# Machine-learning estimates (not calculations)

| formula | functional | remark | Young modulus [GPa] |
|---|---|---|---|
| amorphous Ge27As14Te59 | ML-r2SCAN+rVV10 | a learned potential made the glass | 21.6 |